Neural-network predictions for possibly hypothetical materials (not simulated directly)

We ran ML-r²SCAN on NaCaBiWO6 in P21 and found that its bulk modulus K is 69 GPa.